ML estimates for known or invented materials

## monoclinic Ga2O3(100) with an orthorhombic RuP2(001) overlayer
ML-r2SCAN+rVV10 results
remark: this method failed a lab check
work of separation: 0.95 J m⁻²

## orthorhombic CaBr2(010) with a cubic Si(100) overlayer, fit 2
ML-r2SCAN+rVV10 results
remark: this method failed a lab check
work of separation: 0.54 J m⁻²

## rhombohedral BiAlO3(11-20) with a monoclinic Ir4Si5(001) overlayer
ML-r2SCAN+rVV10 results
remark: this method failed a lab check
work of separation: 2.73 J m⁻²

## Fm-3m BaF2(111) on I41/amd NbBO4(110), fit 2
ML-r2SCAN+rVV10 results
remark: this method failed a lab check
work of separation: 0.86 J m⁻²

## F-43m ScNiSb(110) on Cc Ga2Se3(010)
ML-r2SCAN+rVV10 results
remark: this method failed a lab check
work of separation: 1.27 J m⁻²

## P4/nmm NdOBr(001) on I41/amd TaBO4(110)
ML-r2SCAN+rVV10 results
remark: this method failed a lab check
work of separation: 0.24 J m⁻²

## hexagonal Al4SiC4(10-10) with an orthorhombic TiP2S6(100) overlayer
ML-r2SCAN+rVV10 results
remark: this method failed a lab check
work of separation: 1.13 J m⁻²

## Fm-3m LiCl(100) on R-3c Cr2O3(01-12)
ML-r2SCAN+rVV10 results
remark: this method failed a lab check
work of separation: 1.11 J m⁻²

## hexagonal MoTe2(0001) with a tetragonal LaCuOSe(101) overlayer
ML-r2SCAN+rVV10 results
remark: this method failed a lab check
work of separation: 0.45 J m⁻²

## Fm-3m NaCl(110) on Pnma Ir2Si(010)
ML-r2SCAN+rVV10 results
remark: this method failed a lab check
work of separation: 0.73 J m⁻²

## P4/mmm FePt(001) on I4/mcm Ta2B(001)
ML-r2SCAN+rVV10 results
remark: this method failed a lab check
work of separation: 5.83 J m⁻²

## cubic GeTe(111) with a hexagonal LiPd(0001) overlayer
ML-r2SCAN+rVV10 results
remark: this method failed a lab check
work of separation: 1.76 J m⁻²

## P-3m1 CaCd2As2(0001) on Pna21 MgGeN2(010)
ML-r2SCAN+rVV10 results
remark: this method failed a lab check
work of separation: 1.09 J m⁻²

## orthorhombic BiVO4(001) with a cubic ErAs(100) overlayer
ML-r2SCAN+rVV10 results
remark: this method failed a lab check
work of separation: 1.01 J m⁻²

## monoclinic LaTaO4(011) with a cubic GaP(111)B overlayer
ML-r2SCAN+rVV10 results
remark: this method failed a lab check
work of separation: 0.95 J m⁻²

## tetragonal Hf5Te4(100) with a hexagonal MnSb(10-10) overlayer
ML-r2SCAN+rVV10 results
remark: this method failed a lab check
work of separation: 0.80 J m⁻²

## cubic IrSb3(110) with a tetragonal MnPd(110) overlayer
ML-r2SCAN+rVV10 results
remark: this method failed a lab check
work of separation: 2.35 J m⁻²

## hexagonal BeO(11-20) with a tetragonal Bi2OS2(001) overlayer
ML-r2SCAN+rVV10 results
remark: this method failed a lab check
work of separation: 0.43 J m⁻²

## cubic Cu2O(110) with a cubic NaI(110) overlayer
ML-r2SCAN+rVV10 results
remark: this method failed a lab check
work of separation: 0.89 J m⁻²

## orthorhombic V2C(111) with a hexagonal Os(10-10) overlayer
ML-r2SCAN+rVV10 results
remark: this method failed a lab check
work of separation: 5.60 J m⁻²

## hexagonal Ti(10-11) with a cubic PaAs(100) overlayer, fit 4
ML-r2SCAN+rVV10 results
remark: this method failed a lab check
work of separation: 3.03 J m⁻²

## cubic ZrRu(111) with a tetragonal ZnSiAs2(100) overlayer
ML-r2SCAN+rVV10 results
remark: this method failed a lab check
work of separation: 3.27 J m⁻²

## cubic MgS(100) with a tetragonal Ta5Si3(110) overlayer
ML-r2SCAN+rVV10 results
remark: this method failed a lab check
work of separation: 1.50 J m⁻²

## hexagonal Sc2O2S(0001) with a rhombohedral NaBiO3(0001) overlayer
ML-r2SCAN+rVV10 results
remark: this method failed a lab check
work of separation: 0.43 J m⁻²

## cubic PbS(100) with a cubic GaAs(100) overlayer
ML-r2SCAN+rVV10 results
remark: this method failed a lab check
work of separation: 0.80 J m⁻²

## tetragonal LaOBr(001) with a cubic LiI(100) overlayer
ML-r2SCAN+rVV10 results
remark: this method failed a lab check
work of separation: 0.27 J m⁻²

## orthorhombic Mo2C(010) with a cubic Cs(110) overlayer
ML-r2SCAN+rVV10 results
remark: this method failed a lab check
work of separation: 1.09 J m⁻²

## orthorhombic V2B3(010) with a cubic Ti3InN(100) overlayer
ML-r2SCAN+rVV10 results
remark: this method failed a lab check
work of separation: 5.40 J m⁻²

## hexagonal WSe2(0001) with a hexagonal MoTe2(0001) overlayer
ML-r2SCAN+rVV10 results
remark: this method failed a lab check
work of separation: 0.33 J m⁻²

## cubic ZnS(100) with a cubic FeSi(100) overlayer
ML-r2SCAN+rVV10 results
remark: this method failed a lab check
work of separation: 1.71 J m⁻²

## monoclinic ZnWO4(110) with a cubic LaPd3(110) overlayer
ML-r2SCAN+rVV10 results
remark: this method failed a lab check
work of separation: 1.57 J m⁻²

## cubic Si(111) with a cubic NbN(100) overlayer
ML-r2SCAN+rVV10 results
remark: this method failed a lab check
work of separation: 2.05 J m⁻²